Properties predicted by machine learning for real and hypothetical materials (not simulated directly):

At the ML-r²SCAN with HSE06 band edges level, a Mg antisite on the Ga site in Mg2GaAsN4 (No. 31) (optimal growth conditions for forming the defect) (remark: further charges may be stable) shows a ΔH_f (E_F = E_VBM + E_g/2) of 0.64 eV.
At the ML-r²SCAN with HSE06 band edges level, a F-for-O substitution in GdAcV2O8 (No. 119) (optimal growth conditions for forming the defect) (remark: further charges may be stable) shows a ΔH_f (E_F = E_VBM + E_g/2) of 0.00 eV.
According to an ML model of the study of a defect (r²SCAN, against HSE06's band edges), interstitial H in Be4PoTe3 (No. 121) (remark: further charges may be stable) has a ΔE_f of the defect at midgap under optimal growth conditions for its formation of 1.64 eV.
According to ML-r²SCAN+rVV10 with HSE06 band edges, Nb on Mo's site in W2MoSe6 (P-6m2) (in the growth that favours it most) (remark: further charges may be stable) has a ΔH_f (E_F = E_VBM + E_g/2) of -0.39 eV.
According to an ML model of the study of a defect (r²SCAN+rVV10, against HSE06's band edges), interstitial Ni in Zn2Be8PoTe9 (No. 8) (remark: further charges may be stable) has a ΔE_f of the defect at midgap under optimal growth conditions for its formation of 1.63 eV.
At the ML-r²SCAN with HSE06 band edges level, a Mn-for-Zr substitution in ZrSiO4 (No. 88) (optimal growth conditions for forming the defect) (remark: further charges may be stable) shows a ΔH_f (E_F = E_VBM + E_g/2) of 1.26 eV.
According to ML-r²SCAN+rVV10 with HSE06 band edges, an As-for-Te substitution in SbSiTe3 (No. 148) (optimal growth conditions for forming the defect) (remark: further charges may be stable) has a ΔH_f (E_F = E_VBM + E_g/2) of 0.11 eV.
According to ML-r²SCAN with HSE06 band edges, a Nb-for-Zr substitution in ordered Zr0.75Ti0.25O2 (No. 121) (optimal growth conditions for forming the defect) (remark: further charges may be stable) has a ΔH_f (E_F = E_VBM + E_g/2) of -0.30 eV.
At the ML model of the study of a defect (r²SCAN, against HSE06's band edges) level, an Al-for-Si substitution in SiC (No. 186) (remark: further charges may be stable) shows a ΔE_f of the defect at midgap under optimal growth conditions for its formation of 0.67 eV.
At the ML-r²SCAN with HSE06 band edges level, an Al-for-Ti substitution in ZnTiO3 (No. 148) (optimal growth conditions for forming the defect) (remark: further charges may be stable) shows a ΔH_f (E_F = E_VBM + E_g/2) of 0.46 eV.
According to ML-r²SCAN+rVV10 with HSE06 band edges, a Lu antisite on the Ag site in Ag2LuAlTe4 (No. 82) (optimal growth conditions for forming the defect) (remark: further charges may be stable) has a ΔH_f (E_F = E_VBM + E_g/2) of 2.49 eV.
According to ML-r²SCAN+rVV10 with HSE06 band edges, In on S's site in La3InS6 (Cmc21) (in the growth that favours it most) (remark: further charges may be stable) has a ΔH_f (E_F = E_VBM + E_g/2) of 2.69 eV.
At the ML-r²SCAN with HSE06 band edges level, O on As's site in Ti2Ir2BiAs (Pm) (in the growth that favours it most) (remark: further charges may be stable) shows a ΔH_f (E_F = E_VBM + E_g/2) of 5.53 eV.
At the ML-r²SCAN with HSE06 band edges level, a Ca-for-Cd substitution in MgCd2S3 (No. 44) (optimal growth conditions for forming the defect) (remark: further charges may be stable) shows a ΔH_f (E_F = E_VBM + E_g/2) of 0.65 eV.
At the ML model of the study of a defect (r²SCAN, against HSE06's band edges) level, interstitial H in ordered Mg0.25Zn0.75O (No. 8) (remark: further charges may be stable) shows a ΔE_f of the defect at midgap under optimal growth conditions for its formation of 0.64 eV.
According to ML-r²SCAN+rVV10 with HSE06 band edges, interstitial S in ordered Mg0.4Cd0.6S (No. 119) (optimal growth conditions for forming the defect) (remark: further charges may be stable) has a ΔH_f (E_F = E_VBM + E_g/2) of 1.47 eV.
According to ML-r²SCAN with HSE06 band edges, a Be-for-Al substitution in ordered Ga0.5Al0.5N (No. 156) (optimal growth conditions for forming the defect) (remark: further charges may be stable) has a ΔH_f (E_F = E_VBM + E_g/2) of 1.32 eV.
At the ML-r²SCAN with HSE06 band edges level, Ti on Nb's site in Nb2Pd3Se8 (Pbam) (in the growth that favours it most) (remark: further charges may be stable) shows a ΔH_f (E_F = E_VBM + E_g/2) of 0.39 eV.
At the ML-r²SCAN+rVV10 with HSE06 band edges level, As on Sr's site in Sr3As2S6 (P21/c) (in the growth that favours it most) (remark: further charges may be stable) shows a ΔH_f (E_F = E_VBM + E_g/2) of 1.07 eV.
At the ML-r²SCAN+rVV10 with HSE06 band edges level, a Ge antisite on the Sb site in chalcopyrite MgGeSb2 (optimal growth conditions for forming the defect) (remark: further charges may be stable) shows a ΔH_f (E_F = E_VBM + E_g/2) of 0.63 eV.
At the ML-r²SCAN+rVV10 with HSE06 band edges level, interstitial H in Cu2MgGeTe4 (No. 121) (optimal growth conditions for forming the defect) (remark: further charges may be stable) shows a ΔH_f (E_F = E_VBM + E_g/2) of 1.75 eV.
According to an ML model of the study of a defect (r²SCAN, against HSE06's band edges), interstitial N in LaY2Sc6Ag9S18 (P222) (remark: further charges may be stable) has a ΔE_f of the defect at midgap under optimal growth conditions for its formation of 2.97 eV.
At the ML-r²SCAN with HSE06 band edges level, a Fe-for-Sb substitution in AlSb24As7S48 (No. 8) (optimal growth conditions for forming the defect) (remark: further charges may be stable) shows a ΔH_f (E_F = E_VBM + E_g/2) of 0.93 eV.
At the ML-r²SCAN with HSE06 band edges level, interstitial Mn in Y3CuGeSe7 (No. 173) (optimal growth conditions for forming the defect) (remark: further charges may be stable) shows a ΔH_f (E_F = E_VBM + E_g/2) of 1.69 eV.